# Learned estimates of DFT results for real and hypothetical materials

amorphous SiO2/HfO2 with an oxide layer of 75% Ta and 25% Tb was studied in ML-r²SCAN (remark: a learned potential made the glass; this method failed a lab check; the HfO2 is largely crystalline), where its threshold voltage shift equals -0.156 V.